Machine-learning estimates, not calculations

GaN in P63mc, substitutional Mo on the Ga sublattice diffusing with a Ga vacancy in the -3 charge state, wurtzite by ML-estimated r2SCAN => migration energy 2.6 eV
zinc-blende ZnS in F-43m, Ag on Zn's site next to Si on S's site by estimated HSE06 => binding energy (positive if they attract) (Ag_Zn(-1) + Si_S(0) → Ag_Zn–Si_S(-1)) 0.5 eV
Hf0.5Zr0.5O2 in hafnia's polar orthorhombic form, with Hf and Zr in alternate (001) planes, nearest-neighbor pair of C substituting for Hf and Be in place of one Hf atom by ML-predicted HSE06 => binding energy associated with Be_Hf(+1) + C_Hf(+1) → Be_Hf–C_Hf(+2) 1.42 eV
4H-SiC, Pd_Si-S_Si complex by surrogate HSE06 => fixed-charge binding energy for Pd_Si(0) + S_Si(+2) → Pd_Si–S_Si(+2) 0.27 eV
α-quartz SiO2, interstitial B atom, q = +1 by estimated HSE06 => diffusion barrier 1.69 eV
α-Al2O3, nearest-neighbor pair of a Sb atom occupying an Al site and N at an O site by surrogate HSE06 (remark: shallow levels aren't counted) => energy of the +3/+2 transition below the conduction band bottom 7.64 eV
wurtzite ZnO, Si on Zn's site next to interstitial Cu by ML-estimated HSE06 => energy gain upon Si_Zn(+2) + Cu_i(+1) + 2 e⁻ → Si_Zn–Cu_i(+1) -0.54 eV
monoclinic ZrO2, La replacing a Zr atom paired with a Be atom at an interstitial site by ML-estimated HSE06 (remark: shallow levels aren't counted) => transition level above valence band (+2/+1) 0.38 eV
hexagonal La2O3, beryllium in place of one lanthanum atom paired with substitutional carbon on the lanthanum sublattice by surrogate HSE06 (remark: shallow levels aren't counted) => ε(-4/-6) measured down from the conduction band edge 0.76 eV
crystalline InGaZnO4, with Ga and Zn ordered in rows, Be_Ga substitution next to zinc at a gallium site by surrogate HSE06 => binding energy of the complex formed via Be_Ga(0) + Zn_Ga(-1) → Be_Ga–Zn_Ga(-1) 0.21 eV
germanium, 1NN complex of substitutional Sn on the Ge site with an interstitial F atom by ML-estimated HSE06 => equilibrium binding energy at the valence band's top -0.02 eV
diamond cubic Si in Fd-3m, nearest-neighbour configuration of interstitial Fe and the Bi-on-Si substitution by estimated HSE06 (remark: shallow levels aren't counted) => energy of the +2/+1 transition above the valence band top 0.33 eV
hafnon, HfSiO4, phosphorus in place of one silicon atom paired with a nickel atom at an interstitial site by ML-predicted HSE06 => fixed-charge binding energy for P_Si(+1) + Ni_i(0) → P_Si–Ni_i(+1) 0.44 eV
AlN in P63mc, Fe migration by the interstitial mechanism, wurtzite, charge +3 by ML-r2SCAN => migration barrier 2.09 eV
GeO2 in P42/mnm, +2 state of Cr_int, rutile by estimated r2SCAN => hopping barrier for long-range diffusion 0.88 eV
tetragonal SrTiO3, In replacing a Sr atom next to a W_Sr substitution by ML-estimated HSE06 => fixed-charge binding energy (q = 0) 0.22 eV
molybdenite (MoS2) in P63/mmc, Al_Mo-Be_Mo pair by ML-predicted HSE06 (remark: shallow levels aren't counted) => transition level above valence band (0/-1) 0.02 eV
wurtzite BeO in P63mc, Li on Be's site next to Nb on Be's site by ML-HSE06 => binding energy for E_F pinned at the conduction band's bottom -1.39 eV
bixbyite Y2O3, Li_Y-Sn_Y complex by estimated HSE06 => charge-neutral pair binding energy 4.01 eV
bixbyite In2O3, nearest-neighbour configuration of one Sc atom in place of a host In atom and Mo occupying one In site by surrogate HSE06 => equilibrium binding energy at the conduction band's bottom 0.05 eV
monoclinic HfO2, In on Hf's site next to interstitial Hf by ML-predicted HSE06 => E_B (neutral) 5.09 eV
monoclinic Ga2O3, iron atom at an interstitial site next to a hydrogen atom at an interstitial site by estimated HSE06 (remark: shallow levels aren't counted) => transition level above valence band (+2/+1) 3.16 eV
beta-Si3N4 in P63/m, Mg substituting for Si immediately neighbouring the Cr_i defect by ML-HSE06 (remark: shallow levels aren't counted) => transition level above valence band (0/-1) 2.67 eV
LaAlO3, interstitial Cr atoms in the +1 charge state, rhombohedral by estimated r2SCAN => migration enthalpy 1.87 eV
h-BN in P63/mmc, interstitial B next to interstitial Co by ML-predicted HSE06 (remark: shallow levels aren't counted) => CBM-referenced depth of ε(+1/0) 3.11 eV
cubic ZnTe, substitutional F on the Te site paired with an extra N atom between lattice sites at nearest-neighbour distance by ML-predicted HSE06 (remark: shallow levels aren't counted) => transition level for 0/-2 relative to the VBM 1.98 eV
CuAu-type InGaAs2, nearest-neighbour configuration of the Y-on-Ga substitution and substitutional Ag on the Ga site, an ordered alloy by ML-predicted HSE06 (remark: shallow levels aren't counted) => 0/-1 level, VBM-referenced 0.16 eV
Cu2O in Pn-3m, B on Cu's site next to interstitial N by surrogate HSE06 (remark: shallow levels aren't counted) => location of ε(+1/0) above the valence band edge 1.3 eV
SiGe in F-43m, Co migration by the interstitial mechanism, ordered zinc-blende, charge 0 by ML-HSE06 => migration barrier 0.38 eV
diamond, interstitial Se atom in charge state 0 by estimated r2SCAN => migration barrier 5.32 eV
zinc-blende BAs, O at a site normally held by As directly beside one Al atom in place of a host B atom by ML-estimated HSE06 (remark: shallow levels aren't counted) => thermodynamic charge transition level (0/-1) from the valence band 1.25 eV
MgO in Fm-3m, Fe_i interstitial beside a Na_Mg substitution by estimated HSE06 => binding energy in the neutral charge state 5.25 eV